Machine-learning estimates, not calculations

crystal, symmetry, case, functional, remark, result
2H-WS₂, -, defect pair of Li replacing W and Cl replacing S (Li(W)–Cl(S)), ML-predicted HSE06, -, "pairing energy (EF at the CBM, positive = bound) 1.91 eV"
cubic BAs, F-43m, P on B's site next to interstitial Cr, ML-HSE06, -, "pairing energy (neutral pair from neutral constituents, positive = bound) 0.8 eV"
rhombohedral LaAlO3, R-3c, Ca on La's site next to Ti on Al's site, estimated HSE06, -, "pairing energy (Ca(La)[0] + Ti(Al)[1+] ⇌ (Ca(La)-Ti(Al))[1+], positive = bound) 0.1 eV"
ZrN, Fm3̄m, "diffusion of the Sc(Zr)-v(Zr) complex, rock-salt", ML-predicted r2SCAN, -, migration barrier 4.03 eV
AlAs, -, "C diffusing interstitially, doubly positive", surrogate r2SCAN, -, migration barrier 1 eV
Cu₂O, Pn3̄m, "Sb diffusing interstitially, cuprite, triply positive", estimated r2SCAN, -, migration barrier 0.97 eV
alpha-quartz SiO2, P3221, interstitial O next to interstitial Si, surrogate HSE06, -, "pairing energy (Oᵢ[1-] + Siᵢ[2+] ⇌ (Oᵢ-Siᵢ)[1+], positive = bound) 4.81 eV"
HfZrO4, Pc, "N on O's site next to Si on Zr's site, an ordered alloy", surrogate HSE06, -, "pairing energy (N(O)[1+] + Si(Zr)[0] ⇌ (N(O)-Si(Zr))[1+], positive = bound) 1.24 eV"
monoclinic Ga₂O₃, -, defect pair of Mo replacing Ga and Li replacing Ga (Mo(Ga)–Li(Ga)), ML-HSE06, shallow levels aren't counted, (0/1-) acceptor level above the valence band 2.91 eV
HfO2, P21/c, "Pd migration by the interstitial mechanism, monoclinic, charge +2", ML-estimated HSE06, -, migration barrier 3.75 eV
Si, -, defect pair of a Cl interstitial and a substitutional Pd impurity (Clᵢ–Pd(Si)), ML-HSE06, -, "pairing energy (EF at the CBM, positive = bound) 1.34 eV"
zinc-blende GaP, F-43m, C on P's site next to interstitial Ni, ML-predicted HSE06, shallow levels aren't counted, (1+/0) donor level above the valence band 0.42 eV
baddeleyite (ZrO₂), -, defect pair of K replacing Zr and Al replacing Zr (K(Zr)–Al(Zr)), ML-HSE06, shallow levels aren't counted, (1-/2-) double acceptor level above the valence band 1.31 eV
Ge, -, defect pair of a substitutional Te impurity and a substitutional P impurity (Te(Ge)–P(Ge)), estimated HSE06, -, "pairing energy (P(Ge)[1+] + Te(Ge)[2+] + e⁻ ⇌ (P(Ge)-Te(Ge))[2+], positive = bound) -0.26 eV"
β-Si₃N₄, -, defect pair of Ta replacing Si and S replacing N (Ta(Si)–S(N)), ML-HSE06, shallow levels aren't counted, (1+/0) donor level above the valence band 3.43 eV
wurtzite AlN, P63mc, As on N's site next to Be on Al's site, estimated HSE06, shallow levels aren't counted, (2+/1+) double donor level below the conduction band 4.62 eV